Estimates for ideal, clean interfaces

ML-estimated r²SCAN+rVV10 gives P-6m2 TaN(11-20) on Pm-3m Ni3Ge(111) an interfacial work of separation of 3.78 J/m2.

ML-estimated r²SCAN+rVV10 predicts that a MoP (0001)/MgAl$_2$O$_4$ (110) junction (remark: this method failed a lab check: work of separation) has an interfacial work of separation of 1.72 J/m2.

ML-estimated r²SCAN+rVV10 gives P63/mmc Sm(0001) on Cmcm CaAg(010) an interfacial work of separation of 1.33 J/m2.

ML-estimated r²SCAN+rVV10 gives Fm-3m Cu(110) on Fd-3m Ge(111) (remark: this method failed a lab check: work of separation) an interfacial work of separation of 2.46 J/m2.

ML-estimated r²SCAN+rVV10 predicts that Pm-3n Mo3Ge(100) on P-4m2 HgCdTe2(100) [zincblende (110)] (remark: this method failed a lab check: work of separation) has an interfacial work of separation of 1.97 J/m2.

ML-estimated r²SCAN+rVV10 predicts that a TiAl (101)/Co$_2$B (101) junction has an interfacial work of separation of 4.76 J/m2.

ML-estimated r²SCAN+rVV10 gives an AlInP$_2$ (100) [zincblende (110)]/PbZrO$_3$ (001) junction an interfacial work of separation of 1.24 J/m2.

ML-estimated r²SCAN+rVV10 gives a Nb$_2$C (100)/InGa$_3$N$_4$ (010) [wurtzite (11-20)] junction (remark: this method failed a lab check: work of separation) an interfacial work of separation of 3.13 J/m2.

ML-estimated r²SCAN+rVV10 gives a ScPt$_3$ (100)/Ba$_2$SnO$_4$ (001) junction (remark: this method failed a lab check: work of separation) an interfacial work of separation of 1.96 J/m2.

ML-estimated r²SCAN+rVV10 predicts that Pm-3m CuAu3(100) on Pm-3m Ti3InN(100) has an interfacial work of separation of 3.93 J/m2.

ML-estimated r²SCAN+rVV10 predicts that a Cu$_3$Au (100)/ZnGeN$_2$ (010) junction (remark: this method failed a lab check: work of separation) has an interfacial work of separation of 2.36 J/m2.

ML-estimated r²SCAN+rVV10 predicts that a tetragonal GdVO₄(100)/cubic Rb₂PtCl₆(111) stack has an interfacial work of separation of 0.5 J/m2.

ML-estimated r²SCAN+rVV10 predicts that Pnma Ir2Si(010) on P-421c Pd4Se(100) has an interfacial work of separation of 3.77 J/m2.

ML-estimated r²SCAN+rVV10 gives a Mo$_3$Te$_4$ (10$\bar{1}$1)/MnPS$_3$ (001) junction (remark: this method failed a lab check: work of separation) an interfacial work of separation of 0.22 J/m2.

ML-estimated r²SCAN+rVV10 gives Fd-3m LaPt2(100) on Pm-3m YbIn(110) an interfacial work of separation of 2.46 J/m2.

ML-estimated r²SCAN+rVV10 predicts that Pnma BeAl2O4(010) on F-43m LuNiSb(110) has an interfacial work of separation of 1.1 J/m2.

ML-estimated r²SCAN+rVV10 predicts that a VH$_2$ (111)/SrCaGe (100) junction (remark: this method failed a lab check: work of separation) has an interfacial work of separation of 0.86 J/m2.

ML-estimated r²SCAN+rVV10 predicts that a Nb$_3$Si (100)/Tl (10$\bar{1}$0) junction has an interfacial work of separation of 1.87 J/m2.

ML-estimated r²SCAN+rVV10 predicts that a TiB$_2$ (10$\bar{1}$1)/LaYO$_3$ (100) junction (remark: this method failed a lab check: work of separation) has an interfacial work of separation of 1.81 J/m2.

ML-estimated r²SCAN+rVV10 gives a TiSi$_2$ (111) (Fddd)/Li (110) junction an interfacial work of separation of 1.86 J/m2.

ML-estimated r²SCAN+rVV10 gives a PrHg (110)/HoHg (110) junction an interfacial work of separation of 2.16 J/m2.

ML-estimated r²SCAN+rVV10 gives a TiH$_2$ (101)/Ni$_3$Sn$_4$ (100) junction an interfacial work of separation of 2.28 J/m2.

ML-estimated r²SCAN+rVV10 predicts that P63/mmc NbSe2(0001) on Pnma Pt2Ge3(100) has an interfacial work of separation of 1.66 J/m2.

ML-estimated r²SCAN+rVV10 gives a ZrPtGe (100)/tetragonal YSi$_2$ (001) junction an interfacial work of separation of 3.27 J/m2.